Machine-learned estimates follow: all values approximate what the named method would give, and none is a calculation or measurement. Some random noise has been added.

For the E$_b$ for neutral pair from neutral constituents (energy released on pairing) of the scandium-yttrium pair (Sc$_{Si}$–Y$_{Si}$) in zinc blende Si$_{0.5}$Ge$_{0.5}$ (F$\bar{4}$3m, No. 216, an ordered alloy), estimated HSE06 hybrid DFT yields 1.4 eV.
Estimated HSE06 hybrid DFT predicts the E<sub>bind</sub> for neutral pair from neutral constituents (isolated defects minus complex) for Zn on Si's site next to interstitial Al in zinc-blende SiGe (F-43m, an ordered alloy) to be about 2.13 eV.
Within the estimated HSE06 hybrid DFT approximation, the Eb (neutral pair from neutral constituents, positive = bound) for an oxygen–barium defect pair (O_i–Ba_Si) in Si takes the value 1.5 eV.
With exchange and correlation described by estimated HSE06 hybrid DFT, the E_bind (positive means attraction) for neutral pair from neutral constituents for the Oᵢ–Ptᵢ center in zinc-blende Si₀.₅Ge₀.₅ (compositionally ordered alloy) is 1.1 eV.
With exchange and correlation described by estimated HSE06 hybrid DFT, the pair binding energy for neutral pair from neutral constituents (isolated defects minus complex) for a H–Se defect pair (H_Ge–Se_Ge) in zinc-blende Si0.5Ge0.5 (long-range-ordered alloy) is 1.9 eV.
Q: What is the estimated HSE06 hybrid DFT binding energy (positive if they attract) (between neutral defects) for the lithium-silver pair (LiSi–AgSi) in zinc-blende SiGe (an ordered alloy)? A: 0.83 eV.
With estimated HSE06 hybrid DFT, the neutral-interstitial binding energy for the F_i defect bound to the As3V complex in silicon-I is about 3.1 eV.
The short answer is that the estimated HSE06 hybrid DFT association energy (neutral defects, energy released on pairing) for Co incorporated on the Si sublattice next to S incorporated on the Ge sublattice in zincblende SiGe (ordered alloy) is 2.43 eV.
The estimated HSE06 hybrid DFT result for the total binding energy (fully separated minus clustered, neutral charge states throughout) of the dopant-decorated vacancy Zn2InV in diamond-cubic Ge (Fd-3m) is 3.1 eV.
Our estimated HSE06 hybrid DFT estimate of the pairing energy (> 0 is attractive) for neutral defects for a defect pair of a Li substitutional on Ge and the Cu interstitial in zinc-blende Si0.5Ge0.5 (chemically ordered alloy) is 3.3 eV.
For interstitial vanadium held at a monovacancy with two Ga substituted in its first shell in diamond-cubic germanium (No. 227) (remark: all defects neutral), the interstitial trapping energy expected from estimated HSE06 hybrid DFT is 2.8 eV.
When zinc at an interstitial site adjacent to nickel at an interstitial site in Si-I is treated with estimated HSE06 hybrid DFT, the binding energy (positive if they attract) (between neutral defects) is 1.1 eV.
